Values estimated by a neural network for materials that may not exist (not calculations):

## BaTi$_2$Hg$_4$Pb$_6$O$_{13}$ [P1, #1]
ML-r2SCAN shifted to the HSE06 gap results
refractive index at long wavelengths: 2.54

## LiRaIrH$_6$ [F$\bar{4}$3m, #216]
ML-r2SCAN shifted to the HSE06 gap with spin–orbit coupling results
refractive index at long wavelengths: 1.94

## Cu$_3$Mg$_2$O$_8$ [P$\bar{1}$, #2]
ML-r2SCAN+U shifted to the HSE06 gap results
refractive index at long wavelengths: 2.67

## SeN2F4 [P-1]
ML-r2SCAN+U+rVV10 shifted to the HSE06 gap results
refractive index at long wavelengths: 1.582

## dicalcium uranate [C2/c, #15]
ML-r2SCAN shifted to the HSE06 gap results
refractive index at long wavelengths: 1.89

## C18H34Ge4O2 [P-1]
ML-r2SCAN+rVV10 shifted to the HSE06 gap results
refractive index at long wavelengths: 1.73

## Gd$_2$Mg$_2$O$_5$ [P$\bar{3}$m1, #164]
ML-r2SCAN shifted to the HSE06 gap results
refractive index at long wavelengths: 1.91

## Mn$_3$B$_7$O$_{13}$Br [F222, #22]
ML-r2SCAN+U shifted to the HSE06 gap results
refractive index at long wavelengths: 1.74

## C4H13GaN2 [P1]
ML-r2SCAN+rVV10 shifted to the HSE06 gap results
refractive index at long wavelengths: 1.61

## TmCuB$_5$O$_{10}$ [Ibam, #72]
ML-r2SCAN shifted to the HSE06 gap results
refractive index at long wavelengths: 1.67

## MgZnTe$_2$ [Cm, #8]
ML-r2SCAN+rVV10 shifted to the HSE06 gap results
refractive index at long wavelengths: 2.48

## RbNa2Au3As2 [P213]
ML-r2SCAN shifted to the HSE06 gap results
refractive index at long wavelengths: 3.65

## Mg$_4$B$_6$O$_{12}$Te [I$\bar{4}$3m, #217]
ML-r2SCAN shifted to the HSE06 gap results
refractive index at long wavelengths: 1.75

## Rb$_4$TlI$_5$ [I4/m, #87]
ML-r2SCAN+rVV10 shifted to the HSE06 gap results
refractive index at long wavelengths: 1.83

## La$_3$Sm$_2$Si$_5$Rh$_5$O$_{25}$ [P2$_1$, #4]
ML-r2SCAN shifted to the HSE06 gap with spin–orbit coupling results
refractive index at long wavelengths: 2.11

## K$_2$Sr$_3$Nb$_2$GeCl$_{20}$ [P$\bar{1}$, #2]
ML-r2SCAN+rVV10 shifted to the HSE06 gap results
refractive index at long wavelengths: 1.88

## Li$_2$In$_2$Te$_3$Se [C2, #5]
ML-r2SCAN+rVV10 shifted to the HSE06 gap results
refractive index at long wavelengths: 2.53

## C5H8N6OS2 [F-43m]
ML-r2SCAN+rVV10 shifted to the HSE06 gap results
refractive index at long wavelengths: 1.81

## Mn2Sb2O7 [P3121]
ML-r2SCAN+U shifted to the HSE06 gap results
refractive index at long wavelengths: 1.93

## Cs$_3$KSb$_4$W$_4$O$_{24}$ [Ima2, #46]
ML-r2SCAN shifted to the HSE06 gap results
refractive index at long wavelengths: 1.97

## BaLuCu$_4$O$_7$ [P2$_1$, #4]
ML-r2SCAN+U shifted to the HSE06 gap results
refractive index at long wavelengths: 2.60

## barium titanium nitride (BaTiN₂) [#64]
ML-r2SCAN shifted to the HSE06 gap results
refractive index at long wavelengths: 2.56

## Si$_5$S$_9$F [P1, #1]
ML-r2SCAN+U+rVV10 shifted to the HSE06 gap results
refractive index at long wavelengths: 2.12

## CsNa3Ac2VBiS9 [R3m]
ML-r2SCAN+rVV10 shifted to the HSE06 gap results
refractive index at long wavelengths: 2.37

## Se$_4$H$_{11}$NS$_4$ [Pca2$_1$, #29]
ML-r2SCAN+rVV10 shifted to the HSE06 gap results
refractive index at long wavelengths: 2.14

## NaZnAs [P4/nmm, #129]
ML-r2SCAN shifted to the HSE06 gap results
refractive index at long wavelengths: 3.07

## KUHfO$_5$ [C2/c, #15]
ML-r2SCAN+U shifted to the HSE06 gap results
refractive index at long wavelengths: 1.87

## CsCa$_2$BiBr$_8$ [P$\bar{1}$, #2]
ML-r2SCAN+U+rVV10 shifted to the HSE06 gap results
refractive index at long wavelengths: 1.90

## LaBi$_3$W$_2$O$_{12}$ [P2/c, #13]
ML-r2SCAN shifted to the HSE06 gap results
refractive index at long wavelengths: 2.32

## PbZn$_2$Se$_2$S$_2$ [Cccm, #66]
ML-r2SCAN+rVV10 shifted to the HSE06 gap results
refractive index at long wavelengths: 2.83

## C$_{22}$H$_{26}$CdBr$_8$O$_6$ [P$\bar{1}$, #2]
ML-r2SCAN+rVV10 shifted to the HSE06 gap results
refractive index at long wavelengths: 1.76

## CsKB2Cl8 [P-3]
ML-r2SCAN+rVV10 shifted to the HSE06 gap results
refractive index at long wavelengths: 1.64